Surrogate-model predictions

| Crystal | Theory | Remark | Work of separation [J/m²] |
|---|---|---|---|
| Cmcm ScSi(001) on P-3m1 Sb2Te(0001) | ML-r2SCAN+rVV10 | - | 0.91 |
| hexagonal AuSn(10$\bar{1}$0)/rhombohedral Bi$_{2}$Se$_{3}$(0001) junction | ML-r2SCAN+rVV10 | this method failed a lab check: work of separation | 0.41 |
| trigonal La$_{2}$O$_{3}$(0001)/rhombohedral RbSmS$_{2}$(11$\bar{2}$0) junction | ML-r2SCAN+rVV10 | - | 0.89 |
| P-31c Ti6O(0001) on I4/mcm Nb5Ge3(110) | ML-r2SCAN+rVV10 | - | 4.43 |
| tetragonal Hf$_{2}$Si(001)/cubic SrHg(100) junction | ML-r2SCAN+rVV10 | - | 2.41 |
| tetragonal SrMoO$_{4}$(112)/monoclinic YTaO$_{4}$(010) junction | ML-r2SCAN+rVV10 | - | 1.08 |
| cubic PaIr$_{3}$(111)/orthorhombic Ag$_{2}$SO$_{4}$(001) junction | ML-r2SCAN+rVV10 | this method failed a lab check: work of separation | 2.24 |
| P63/mmc NiSb(10-10) on P6/mmm CoSn(20-21) | ML-r2SCAN+rVV10 | - | 1.56 |
| cubic TmAu(100)/cubic Mg$_{2}$Sn(110) junction | ML-r2SCAN+rVV10 | this method failed a lab check: work of separation | 1.88 |
| Fm-3m ThN(100) on Ibam V6Si5(010) | ML-r2SCAN+rVV10 | - | 2.51 |
| P6/mmm TiB2(10-11) on Fm-3m Rh(111) | ML-r2SCAN+rVV10 | - | 4.72 |
| rhombohedral RbTmO$_{2}$(0001)/hexagonal InGaO$_{3}$(0001) junction | ML-r2SCAN+rVV10 | - | 1.14 |
| P6/mmm NbB2(0001) on Im-3m Fe(111) | ML-r2SCAN+rVV10 | - | 4.86 |
| cubic TaIr$_{3}$(100)/cubic RhSi(100) junction | ML-r2SCAN+rVV10 | - | 4.16 |
| tetragonal MoSi$_{2}$(001)/hexagonal Pm(0001) junction | ML-r2SCAN+rVV10 | - | 3.44 |
| Cmcm ZrSi(001) on I41/a SrMoO4(112) | ML-r2SCAN+rVV10 | this method failed a lab check: work of separation | 1.1 |
| cubic Nb$_{3}$Te(100)/tetragonal Ca$_{4}$Bi$_{2}$O(001) junction | ML-r2SCAN+rVV10 | this method failed a lab check: work of separation | 1.26 |
| cubic YZn(111)/cubic Li(110) junction | ML-r2SCAN+rVV10 | - | 1.57 |
| cubic YZn(100)/hexagonal Ni$_{3}$N(11$\bar{2}$1) junction | ML-r2SCAN+rVV10 | - | 3.91 |
| orthorhombic TiSi(110)/orthorhombic CdP$_{2}$(110) junction | ML-r2SCAN+rVV10 | this method failed a lab check: work of separation | 1.45 |
| orthorhombic W$_{2}$C(101)/cubic DyH$_{2}$(111) junction | ML-r2SCAN+rVV10 | - | 3.04 |
| orthorhombic Ag$_{2}$BaSnS$_{4}$(001)/tetragonal HgI$_{2}$(001) junction | ML-r2SCAN+rVV10 | - | 0.23 |
| cubic Li$_{2}$AgSb(100)/cubic MgO(100) junction | ML-r2SCAN+rVV10 | - | 0.7 |
| tetragonal In(001)/monoclinic Ga$_{2}$O$_{3}$(100) junction | ML-r2SCAN+rVV10 | this method failed a lab check: work of separation | 0.46 |